| formula | symmetry | case | theory | remark | result |
|---|---|---|---|---|---|
| a-Ti0.39Y0.32Si0.29O1.84 | - | - | ML-r2SCAN+rVV10 | a learned potential made the glass | formation energy -3.41 eV atom⁻¹ |
| CaLa2MnO6 | P21 | (0 0 1) face | ML-r2SCAN+U | - | γ_surf 1.17 J/m^2 |